Estimates, from a fitted model

Each compound, then its ML-estimated Debye characteristic temperature [kelvins]
EuAlSb3 is 191
Lu0.9Sc0.1SiAu (space group P63mc) is 292
Fe0.57Cr1.43CuSe4 is 248
ScPd2Sb is 236
Pb0.84Bi1.16Pd is 148
Nb0.61Mo0.39B2 is 816
Co8.1Fe0.9O8 is 495
Ba2O is 124
Er3TiSb5 (space group P63/mcm) is 239
YbCo2Al9 is 461
LaPtAl3 is 337
ErCsCu4 (space group F-43m) is 173
MgSb is 248
Li16.95O0.05Ge4 is 418
Sr3CdSi3O10 is 459
Ca0.92La0.08Co1.89As2 is 287